Output of a DFT surrogate for materials that may not exist (not calculations).

ML-r2SCAN shifted to the HSE06 gap run on Al₂K₂O₇P₂ in P3̄m1 finished: c-axis refractive index at 589 nm = 1.6
ML-r2SCAN meta-GGA run on AgGePr in P6₃mc finished: formation energy with SOC = -0.7 eV/atom
ML-r2SCAN meta-GGA run on AcGe₂S₂Ti₃ in P3m1 finished: reflectivity at 450 nm = 44 %
ML-r2SCAN, against HSE06's band edges run on Lu2Cu4O5 in P21/m, H on O's site finished: deepest defect level measured from the nearest band edge = 1.0 eV
ML-r2SCAN meta-GGA run on AlCu₂Pd in P6₃/mmc finished: maximum plasma frequency = 7.7 eV
ML-r2SCAN meta-GGA run on HfTiPtRh in F-43m finished: total DOS at the Fermi energy calculated with SOC = 1.0 per eV per atom
ML-r2SCAN meta-GGA run on Cs₇O₂₄S₆Ta in R3̄ finished: ∂Eg/∂p = 8 meV/GPa
ML-r2SCAN meta-GGA run on AgMgRh₂Zn₂ in P3̄m1 finished: imaginary part of the dielectric constant due to interband transitions at 1 eV = 28
ML-r2SCAN with HSE06 band edges run on O₂Po in Fm3̄m, H interstitial defect (Hᵢ) (remark: further charges may be stable) finished: (+/0) charge transition level below the CBM = 0.0 eV
ML-r2SCAN meta-GGA run on AgCu₄Ti in F4̄3m finished: plasmonic quality factor −ε1/ε2 at 633 nm = 0.3
ML-r2SCAN meta-GGA run on Y2Cu7Al in P-4m2 finished: elastic tensor component C66 = 31 GPa
ML-r2SCAN meta-GGA run on Ba₁₀Bi₉Ir₅Pt₂₀Sn₆ in P4̄m2 finished: imaginary part of the dielectric constant due to interband transitions at 1.25 eV = 24